crystal & symmetry & theory & intrinsic resistivity at 300 K [μΩ cm] \\
\hline
Zr$_{3}$NiCu$_{2}$Al$_{3}$ & P$\bar{6}$2m & ML-r²SCAN & 50 \\
Ba6Nb12CrO14 & R3m & ML-r²SCAN & 84 \\
Ba$_{3}$ZnGe$_{2}$BiSb$_{2}$ & P2/m & ML-r²SCAN & 75 \\
Ti$_{4}$PbC$_{2}$ & Cmcm & ML-r²SCAN & 36.9 \\
La2Rh2Zn & P4/mbm & ML-r²SCAN & 83 \\
La$_{3}$BIr$_{2}$Pd$_{6}$ & C2/c & ML-r²SCAN & 44.9 \\
RbIn2Au3 & P6/mmm & ML-r²SCAN & 25.4 \\
Mg8Al8Ga2O5 & Pmm2 & ML-r²SCAN & 21.0 \\
NaLaCaAu$_{2}$ & Pmm2 & ML-r²SCAN & 53 \\
EuCoAl$_{4}$ & Pmma & ML-GGA-PBEsol & 41.7 \\
Rb$_{2}$PtAl & F$\bar{4}$3m & ML-PBEsol + SOC & 30.3 \\
AgAu$_{5}$Se$_{3}$ & P6$_{3}$/mcm & ML-r²SCAN & 70 \\
LuPdP & Pnma & ML-r²SCAN & 60 \\
LaCr$_{4}$N$_{4}$ & P31m & ML-r²SCAN & 114 \\
LaMg2 & P63/mmc & ML-r²SCAN & 119 \\
Sr$_{4}$ZnCu$_{3}$ & P$\bar{6}$m2 & ML-r²SCAN & 18.9 \\
V$_{6}$InSi & Pm$\bar{3}$ & ML-r²SCAN & 143 \\
Tm$_{4}$Zr$_{4}$HgSe$_{8}$ & Pmm2 & ML-r²SCAN & 59 \\
Hf3ZrN4 & Pm-3m & ML-r²SCAN & 14.6 \\
HfNiSn2 & Cmcm & ML-GGA-PBEsol & 43.6 \\
Ba3TiMoN7 & Pmm2 & ML-r²SCAN & 106 \\
Y$_{6}$Al & R$\bar{3}$m & ML-GGA-PBEsol & 139 \\
Pt8In & Pmn21 & ML-r²SCAN & 23.9 \\
Th$_{2}$CuS$_{2}$ & I4/mmm & ML-r²SCAN & 38.8 \\